Q: What does ML-r²SCAN give for MnIn8 [I4/mmm]?
A: The max. atomic moment is 4 μB.

Task: estimate the ML-PBEsol result for Lu7Nb7Fe6Mo7H8 [C2/c].
Answer: max. atomic moment 1.0 μB

Task: estimate the ML-r²SCAN result for Ti3Co3B8C4 [Pmn21].
Answer: max. atomic moment 0.7 μB

Task: estimate the ML-r²SCAN+U result for MgBeTi2Co2O8 [C2221].
Answer: max. atomic moment 2.6 μB